Predictions of a model fitted to DFT for possibly hypothetical materials:

tetragonal Mg2Au3Zn in P4/mmm | ML-r2SCAN | plasma frequency 8.22 eV
amorphous Nb2O5–TiO2–ZrO2 (36.1 mol% Nb2O5, 38.1 mol% TiO2, 25.9 mol% ZrO2) | ML-r2SCAN (remark: a learned potential made the glass) | static dielectric constant 25.4
(20-1)-oriented monoclinic Rb4OsO4 surface in C2/m | ML-RPBE | adsorption energy of H by RPBE -0.25 eV
(01-12)-oriented rhombohedral Tl4MnCl6 surface in R-3c | ML-r2SCAN | surface energy 0.17 J/m2
monoclinic K3CrS3 in C2/m, neutral vacant S site (Va_S), S-rich | ML-r2SCAN+rVV10 | formation energy 3.59 eV
BeGa2O4 in R-3 | ML-HSE06 | electronic permittivity 3.03
P21/c La2SiO5(010) on Pnma SrCaSi(100) | ML-r2SCAN+rVV10 with HSE06 band edges | valence offset (film less substrate) -4.41 eV
CaYIn4Ag2 in P-6m2, neutral Ag vacancy, Ag-rich | ML-r2SCAN | formation energy 0.51 eV